Output of a DFT surrogate for materials that may not exist.

[ML-HSE06] TbP₅O₁₄ (P3m1, trigonal) (remark: 4f levels left out): estimated band gap = 7.34 eV
[ML-HSE06] AgMnI₆ (C2/m, monoclinic): estimated band gap = 0.00 eV
[ML-HSE06] Ba₂FeWO₈ (Cmmm, orthorhombic): estimated band gap = 1.64 eV
[ML-HSE06] BaNaHoF6 (P2/c) (remark: 4f levels left out): estimated band gap = 9.15 eV
[ML-HSE06 with spin-orbit coupling] LiBe₂AlS₄ (I-42m, tetragonal): estimated band gap = 4.15 eV
[ML-HSE06] SrGe₂Se₃ (Pmc2₁, orthorhombic): estimated band gap = 1.29 eV
[ML-HSE06] Au₁₁V₆O₂₆ (P-1, triclinic): estimated band gap = 0.74 eV
[ML-DD-r2SCANH with spin-orbit coupling] Sr2CuF6 (P-31m): estimated band gap = 7.23 eV
[ML-G0W0 with spin-orbit coupling] K₃Ce₃MoP₁₃O₄₁ (P2₁/c, monoclinic): estimated band gap = 2.92 eV
[ML-HSE06] Na₆BaSn₂O₆ (R-3, rhombohedral): estimated band gap = 2.85 eV
[ML-HSE06] Sr₃In₂Sn₃O₁₂ (P-1, triclinic): estimated band gap = 3.57 eV
[ML-HSE06] Li3Hg2Te2At9I2 (P-421m): estimated band gap = 1.53 eV
[ML-HSE06] MgSnN₂ (magnesium tin nitride) (R-3m, rhombohedral): estimated band gap = 3.14 eV
[ML-HSE06] K₄AuF₅ (Immm, orthorhombic): estimated band gap = 3.73 eV
[ML-HSE06] Ti₂Si₃Te₆ (R-3m, rhombohedral): estimated band gap = 0.00 eV
[ML-DD-r2SCANH with spin-orbit coupling] Sr₂SbN₃ (C2/m, monoclinic): estimated band gap = 2.46 eV